Calculated results with some random noise added

approximate HSE run on monoclinic hafnium dioxide, tin-vacancy pair (SnHf–VO) finished: E(-/0) - E_VBM = 5.03 eV
approximate HSE run on theta-aluminium oxide, hafnium-hafnium pair (HfAl–HfAl) (remark: the host may rearrange around Hf_Al–Hf_Al(-1)) finished: E(-/0) - E_VBM = 5.9 eV